| Formula | Symmetry | Case | Theory | Remark | Result |
|---|---|---|---|---|---|
| (10-2)-oriented B2 O16 Pt1 Te4 surface | P21/c | from the bulk band edges | ML-r²SCAN+U | - | ionization energy 7.60 eV |
| (101)-oriented caesium tetrabromocadmate surface | Pnma | from the bulk band edges | ML-r²SCAN+rVV10 | - | ionization energy 6.58 eV |
| Ir4 Mg1 Mn1 Sc1 Ti5 | F-43m | - | ML-r²SCAN | - | plasma frequency 2.41 eV |
| P1 Ru1 S1 | P21/c | substitutional fluorine impurity at the sulfur site (FS) | ML-HSE | further charges may be stable | trap level Et − Ev (1+/0) 0.42 eV |